Machine-learning estimates, not calculations

ML-estimated HSE06 gives the Be_Hf-Si_Hf pair in ferroelectric orthorhombic HfO2 (remark: shallow levels aren't counted) a -2/-4 level, VBM-referenced of 5.34 eV.